Estimated by a model fitted to DFT

## CsF (100) grown on GaSb (110)
estimated r²SCAN+rVV10 results
interfacial work of separation: 0.18 J/m^2

## P42/mnm RuO2(110) on Pm-3m MgAu(110)
estimated r²SCAN+rVV10 results
interfacial work of separation: 2.44 J/m^2

## VTc (111) grown on BiI3 (01-12)
estimated r²SCAN+rVV10 results
remark: this method failed a lab check: work of separation
interfacial work of separation: 2.29 J/m^2

## Ti (0001) grown on Co2Si (100)
estimated r²SCAN+rVV10 results
interfacial work of separation: 6.04 J/m^2

## GaF3 (01-12) grown on LaAsTe (001)
estimated r²SCAN+rVV10 results
interfacial work of separation: 0.85 J/m^2

## LuIr2 (111) grown on Pt2B (0001)
estimated r²SCAN+rVV10 results
interfacial work of separation: 4.25 J/m^2

## BP (100) grown on Ba5Sb4 (100)
estimated r²SCAN+rVV10 results
interfacial work of separation: 1.57 J/m^2

## NbP (001) grown on KF (100)
estimated r²SCAN+rVV10 results
remark: this method failed a lab check: work of separation
interfacial work of separation: 0.45 J/m^2